Task: estimate the ML-r2SCAN result for LaSc3P4 (Cmmm, No. 65).
Answer: interband imaginary permittivity ε″ at 1.5 eV 13.1

Task: estimate the ML-r2SCAN+rVV10 result for Sr2MgAg3Bi4 (P-4m2).
Answer: interband imaginary permittivity ε″ at 1.5 eV 8.1

Task: estimate the ML-r2SCAN result for Ca5MgZn (P4/mmm).
Answer: interband imaginary permittivity ε″ at 1.5 eV 12.6

Task: estimate the ML-r2SCAN result for Sr2AuO3 (Immm, No. 71).
Answer: interband imaginary permittivity ε″ at 1.5 eV 0.207